Learned estimates of DFT results:

ML-DFT-r2SCAN predicts that Sr3ZnGa3Ge2 [R-3] has a C$_{33}$ of 82 GPa.
ML-r²SCAN+rVV10 predicts that Bi$_2$Cu$_2$O$_4$ScW$_2$ [I4/mmm] has a C$_{33}$ of 128 GPa.
ML-DFT-r2SCAN predicts that Sc5Zn4As4Pd15 [P4/mmm] has a C$_{33}$ of 179 GPa.
ML-r²SCAN+rVV10 gives CoRbS$_3$Yb [Cmcm] a C$_{33}$ of 79 GPa.
ML-DFT-r2SCAN predicts that AlCuMg$_6$ [Pbca] has a C$_{33}$ of 82 GPa.
ML-DFT-r2SCAN predicts that Tb2Co2Al [Immm] has a C$_{33}$ of 120 GPa.
ML-DFT-r2SCAN predicts that Sr2Pd2Zn3 [C2/m] has a C$_{33}$ of 92 GPa.
ML-DFT-r2SCAN predicts that CdSn$_2$Y$_2$ [P4/mbm] has a C$_{33}$ of 114 GPa.
ML-DFT-r2SCAN gives BHfO$_5$Y [C2/c] a C$_{33}$ of 305 GPa.
ML-r²SCAN+rVV10 and r²SCAN gives Ca5Sn2P6 [Pbam] a C$_{33}$ of 124 GPa.
ML-DFT-r2SCAN predicts that TlInW2O8 [P-3m1] has a C$_{33}$ of 40 GPa.
ML-r²SCAN+rVV10 gives AsGaK$_2$O$_2$Te [I4$_1$22] a C$_{33}$ of 84 GPa.
ML-r²SCAN+U predicts that Al$_9$Cs$_2$K$_2$N$_8$O$_8$Y$_3$ [C222] has a C$_{33}$ of 179 GPa.
ML-DFT-r2SCAN gives TiAl3GaCuAu3 [I4mm] a C$_{33}$ of 172 GPa.
ML-DFT-r2SCAN gives BaMg$_{40}$N$_{32}$Zn$_7$ [Imm2] a C$_{33}$ of 204 GPa.
ML-DFT-r2SCAN gives ordered Hf$_{2.5}$Zr$_{2.5}$Ge$_4$ [Cm] a C$_{33}$ of 253 GPa.
ML-r²SCAN+rVV10 gives H$_{24}$C$_{17}$Br$_4$O$_6$ [P-1] a C$_{33}$ of 25 GPa.
ML-DFT-r2SCAN gives FeSn$_2$Sr [P-1] a C$_{33}$ of 82 GPa.
ML-r²SCAN+rVV10 gives In3SeF7 [P3m1] a C$_{33}$ of 14 GPa.
ML-DFT-r2SCAN gives AuSSc$_2$ [Cmcm] a C$_{33}$ of 182 GPa.
ML-DFT-r2SCAN gives BiZn2ScO6 [R3] a C$_{33}$ of 226 GPa.
ML-DFT-r2SCAN gives Ge$_4$LaNi$_2$Rh$_2$Y [P4/nmm] a C$_{33}$ of 198 GPa.
ML-DFT-r2SCAN predicts that LaAu2Al3 [P6/mmm] has a C$_{33}$ of 194 GPa.
ML-DFT-r2SCAN gives C$_4$Lu$_3$Ni$_2$ [P1] a C$_{33}$ of 276 GPa.
ML-DFT-r2SCAN gives AlAsCdO$_5$ [C2/c] a C$_{33}$ of 268 GPa.
ML-DFT-r2SCAN gives Cu$_2$Ni$_5$Pt$_2$ [C2/m] a C$_{33}$ of 314 GPa.
ML-DFT-r2SCAN gives AuBaSi$_3$Sr [Fmmm] a C$_{33}$ of 160 GPa.
ML-DFT-r2SCAN predicts that CrMnSi [P4mm] has a C$_{33}$ of 226 GPa.
ML-DFT-r2SCAN gives CaGeNNi [P4/nmm] a C$_{33}$ of 220 GPa.
ML-DFT-r2SCAN gives Cu$_6$NiZn [P4/mmm] a C$_{33}$ of 199 GPa.
ML-r²SCAN+U and HSE06 predicts that Al$_4$Fe$_3$GdO$_{12}$ [R32] has a C$_{33}$ of 354 GPa.
ML-r²SCAN and HSE06 predicts that Fr2NiSnS4 [I-4] has a C$_{33}$ of 43 GPa.